Crystal; Space group; System; Functional; Remark; Result
Sb; Cmce, orthorhombic; Co at infinite dilution; ML-r²SCAN+rVV10; -; solution energy relative to the elemental solute 1.38 eV
SnVAs; C2/m, monoclinic; (20-1) surface; ML-RPBE; -; E_ads(O) from RPBE 0.22 eV
Mn9Ge4H2; Fmm2, orthorhombic; (111) surface; ML-r2SCAN; -; E_vac − EF 4.16 eV
a-Al2O3 with a largely disordered Sr3Nb overlayer, with 7 interfacial O atoms per nm²; -; -; ML-r2SCAN; "a learned potential made the glass; this method failed a lab check"; Φm,eff 3.06 eV
CoAg2SiSe2S2; C2, monoclinic; sulfur-site nitrogen; ML-r²SCAN with HSE06 band edges; further charges may be stable; acceptor ionization energy (0/−) 0.51 eV
Sn2IrCa4; C2/m, monoclinic; -; ML-r2SCAN; -; enthalpy of formation -0.60 eV per atom
Ba3MnTi2O9; F222; -; ML-HSE06; -; estimated bandgap energy 2.88 eV
Pnma CaZrO3(100) on Cmc21 Y3GaO6(110); -; -; ML-r²SCAN+rVV10 with HSE06 band edges; -; ΔEv (film relative to the substrate) -0.35 eV
Re2VNi2SbO14; P-1, triclinic; temperature: 300 K; ML-r²SCAN+U; -; monoisotopic lattice thermal conductivity 2.42 W/mK
a-B0.43Si0.29Sr0.28Ox; -; -; ML-r²SCAN+rVV10; a learned potential made the glass; formation energy per atom (E_form) -2.93 eV per atom
CaP2N4; P21, monoclinic; -; ML-r2SCAN; -; electronic contribution to the dielectric constant from r2SCAN 4.13
a-Si-Sr-O-N (cation ratio Si:Sr = 64:36, N/(N+O) = 0.06); -; -; ML-HSE06; a learned potential made the glass; estimated band gap Eg including band-tail states 4.79 eV
a-B0.6Si0.4O1.7 on top of monolayer MoTe2; -; -; ML-r²SCAN with hybrid band edges; "a learned potential made the glass; this method failed a lab check"; ΔEc (insulator relative to the semiconductor) 2.91 eV
AlH16C7N2; C2/c, monoclinic; -; ML-r²SCAN, quasi-harmonic to first order; -; average linear CTE at 300 K (r2SCAN) 25.6 ppm/°C
Sc2SiO5; C2/c; Si and Sc on each other's sites, charge: 0; ML-r2SCAN; -; swap energy ΔE_swap for two nearby atoms 3.13 eV
P-4m2 CdZnTe2(100) [zincblende (110)] on P42/mbc PdSe(110); -; -; ML-r²SCAN+rVV10; this method failed a lab check; interface separation energy 0.68 J/m2
AuCu/6H-SiC(0001) Schottky contact; -; -; ML-r²SCAN with HSE06 band edges; this method failed a lab check; electron barrier height 1.36 eV
C2/m Sc2Si2O7(110) on C2/c Y2GeO5(20-1); -; -; ML-r²SCAN+rVV10; this method failed a lab check; interface separation energy 1.39 J/m2
Al6Mg2RaSb5P3; P2, monoclinic; antimony-on-aluminum antisite defect; ML-HSE06; further charges may be stable; trap level Et − Ev (+/0) 0.80 eV
TiTa3Li3H6O14; C2/c, monoclinic; -; ML-r²SCAN+rVV10; -; compression modulus 67 GPa
amorphous Ge29Si37Se34; -; -; an ML model of a learned potential; -; dens. 3.95 g cm⁻³
InAs/Zn0.75Mg0.25S0.75Te0.25 on AlAs0.8125Sb0.1875(110); -; -; ML-HSE06 + SOC; this method failed a lab check; ΔEc (second layer relative to the first layer) 0.70 eV
Ga2CaSi2; P-3m1, trigonal; (01-12) surface; ML-r2SCAN; -; E_vac − EF 3.93 eV
GaPtLi2; F-43m, cubic; (110) surface; ML-r2SCAN; -; surface formation energy 1.00 J/m2